# Approximate values from a learned model for materials that may not exist (not simulated directly)

Formula  Space group  System  Functional  Median lifetime (heat carriers) [ps]
ZnYTi(PO4)3  R3c  at 300 K  ML-r2SCAN+U  2.27